These calculated values have been blurred a little, so none is exact

compound; symmetry; system; theory; remark; result
beta-gallium sesquioxide; -; substitutional Zn impurity at the Ga site neighboring a substitutional Be impurity at the Ga site; approximate HSE; -; binding energy (positive if they attract) (Be_Ga(-1) + Zn_Ga(-1) → Be_Ga–Zn_Ga(-2)) 0.06 eV
2H-tungsten(IV) selenide; -; substitutional Re impurity at the W site neighboring a substitutional O impurity at the Se site; approximate HSE; the donor level of Re_W is probably too deep; binding energy (positive if they attract) (Fermi level at mid-gap) -0.41 eV
m-hafnium(IV) oxide; -; substitutional W impurity at the Hf site neighboring a substitutional Sc impurity at the Hf site; approximate HSE; -; binding energy (positive if they attract) (Sc_Hf(-1) + W_Hf(+1) → Sc_Hf–W_Hf(0)) 0.24 eV
indium gallium zinc oxide; P2/m; O self-interstitial neighboring a substitutional Sn impurity at the Ga site, an ordered alloy; approximate HSE; Sn_Ga–O_i(+1) is lower with its parts further apart; binding energy (positive if they attract) (Fermi level at the valence band's top) -1.14 eV
zircon-type hafnium(IV) silicate; -; substitutional P impurity at the Si site neighboring a substitutional Al impurity at the Si site; approximate HSE; -; binding energy (positive if they attract) (Fermi level at the valence band's top) -0.19 eV
zinc-blende SiGe; -; F at an interstitial site neighboring the Si vacancy, an ordered alloy; approximate HSE; "v_Si–F_i(-1) can rearrange into a lower defect; F_i can rearrange into a lower defect"; binding energy (positive if they attract) (v_Si(0) + F_i(-1) → v_Si–F_i(-1)) 0.88 eV
theta-aluminum(III) oxide; -; H at an interstitial site neighboring a substitutional Ga impurity at the Al site; approximate HSE; -; binding energy (positive if they attract) (Ga_Al(0) + H_i(+1) → Ga_Al–H_i(+1)) 0.31 eV
elemental silicon; -; substitutional N dopant neighboring a substitutional As dopant; approximate HSE; -; binding energy (positive if they attract) (As_Si(+1) + N_Si(-1) → As_Si–N_Si(0)) 0.85 eV